Estimates for ideal, clean interfaces

surrogate r²SCAN+rVV10 predicts that Fm-3m PaAs(100) on I4/mmm Sr3Ti2O7(001) (remark: this method failed a lab check: work of separation) has a work per unit area to separate the interface into two free surfaces of 2.1 J/m².